Machine-learning estimates, not calculations

According to ML-HSE06, a pair made of a Ge dopant on a Sn site and a Zn dopant on a Sn site in alpha-tin(II) oxide in P4/nmm has a binding energy of the complex (EF at midgap, positive means attraction) of 0.06 eV.

At the ML-estimated HSE06 level, a pair made of a Ti dopant on a Ga site and an interstitial F atom in β-gallia in C2/m shows a binding energy of the complex (Ti_Ga^{0} + F_i^{-} ⇌ (Ti_Ga–F_i)^{-}, positive means attraction) of 0.32 eV.

According to estimated HSE06, a pair made of a B dopant on a Hf site and a La dopant on a Hf site in monoclinic hafnium dioxide has a binding energy of the complex (B_Hf^{0} + La_Hf^{-} ⇌ (B_Hf–La_Hf)^{-}, positive means attraction) of 1.27 eV.

According to ML-HSE06, Ga on Y's site next to In on Y's site in cubic Y2O3 in Ia-3 has a binding energy of the complex (Ga_Y^{0} + In_Y^{0} ⇌ (Ga_Y–In_Y)^{0}, positive means attraction) of 0.2 eV.

According to ML-predicted HSE06, Li on Ga's site next to Sn on Ga's site in wurtzite GaN in P63mc has a binding energy of the complex (neutral pair from neutral constituents, positive means attraction) of 3.23 eV.

According to ML-predicted HSE06, a pair made of substitutional Se and an interstitial Li atom in diamond cubic elemental silicon has a binding energy of the complex (neutral pair from neutral constituents, positive means attraction) of 0.54 eV.

According to ML-predicted HSE06, a pair made of a Sb dopant on an In site and an interstitial Ni atom in bixbyite indium sesquioxide in Ia-3 has a binding energy of the complex (EF at midgap, positive means attraction) of -1.54 eV.

According to ML-estimated HSE06, a pair made of a S dopant on a N site and an interstitial Co atom in cubic boron nitride (BN) in F-43m has a binding energy of the complex (S_N^{+} + Co_i^{+} ⇌ (S_N–Co_i)^{2+}, positive means attraction) of -1.12 eV.

At the surrogate HSE06 level, P on Ge's site next to S on Si's site in zinc-blende SiGe in F-43m (an ordered alloy) shows a binding energy of the complex (neutral pair from neutral constituents, positive means attraction) of 0.99 eV.

According to ML-HSE06, a pair made of a C dopant on an O site and a Ti dopant on a La site in A-lanthanum(III) oxide has a binding energy of the complex (neutral pair from neutral constituents, positive means attraction) of 1.86 eV.

At the surrogate HSE06 level, a pair made of a Li dopant on a Ge site and an interstitial Li atom in rutile germanium oxide shows a binding energy of the complex (Li_Ge^{0} + Li_i^{+} ⇌ (Li_Ge–Li_i)^{+}, positive means attraction) of 0.94 eV.

At the estimated HSE06 level, a pair made of a Be dopant on a Zr site and a Li dopant on a Hf site in monoclinic ordered Hf0.5Zr0.5O2 in Pc (ordered arrangement of the alloy atoms) shows a binding energy of the complex (Be_Zr^{2-} + Li_Hf^{-} ⇌ (Be_Zr–Li_Hf)^{3-}, positive means attraction) of 0.72 eV.